These calculated values have been blurred a little, so none is exact

diamond, Al substituting for C and N on the C sublattice side by side | approximate HSE06 | binding energy (positive if they attract) (Al_C(0) + N_C(+1) → Al_C–N_C(+1)) 2.28 eV
zinc-blende CdTe [F-43m], nearest-neighbor pair of a V_Cd vacancy and Cl at a Te site | approximate HSE06 | stabilization energy of the pair in Cl_Te(+1) + v_Cd(0) → Cl_Te–v_Cd(+1) 0.67 eV
bixbyite In2O3, Mg_In-Sn_In pair | approximate HSE06 | binding energy (positive if they attract) (Mg_In(0) + Sn_In(+1) → Mg_In–Sn_In(+1)) 0.25 eV
hexagonal La2O3, nearest-neighbor pair of Al in place of one La atom and an Al_La substitution | approximate HSE06 | binding energy of the 0 complex 0.37 eV